* a-(SiO2)0.96(SrO)0.04: ML-DFT (r2SCAN) (remark: a learned potential made the glass) E_form -2.9 eV atom⁻¹
* tetragonal InGe2Se3 (space group #139): ML-r²SCAN+rVV10 bare plasma frequency ωpl 3.7 eV
* (100) monoclinic MnMoGe2 surface (space group #4): ML-DFT (r2SCAN) specific surface energy 1.3 J m-2
* NiLu on amorphous ZrO2: ML-DFT (r2SCAN) (remark: a learned potential made the glass; this method failed a lab check) effective workfunction Φ_eff 3.6 eV
* a-Y94N6 (at.%, 2.399 g/cm3): ML-DFT (r2SCAN) (remark: a learned potential made the glass) static relative permittivity εr 16
* orthorhombic Cl4As2Se3 (space group #44), neutral selenium vacancy defect, Se-rich: ML-DFT (r2SCAN) E_f 0.5 eV
* rhombohedral FeIn4P4Se (space group #160), selenium vacancy defect, under the most favorable growth conditions for the defect: ML-r²SCAN+rVV10 with HSE06 band edges (remark: further charges may be stable) defect formation energy E^f for a mid-gap Fermi level 1.5 eV
* amorphous Se77La23 oxide: ML-DFT (r2SCAN) (remark: a learned potential made the glass) E_form -1.9 eV atom⁻¹